W (110) coating on V2C (111) (ζ-Fe2N structure)
functional: ML-r²SCAN+rVV10
remark: this method failed a lab check
work of separation: 4.7 J/m²

Br2Ru3 [P-3m1]
functional: ML-GGA-PBEsol
estimated band gap: 0.0 eV

NaTlS2O8 [C2/m], neutral Na monovacancy (V_Na), in the sodium-rich limit
functional: ML-r²SCAN
defect formation energy: 5.9 eV

Sc3Zn [P63/mmc], (10-13) surface
functional: ML-r²SCAN
surface energy: 1.4 J/m2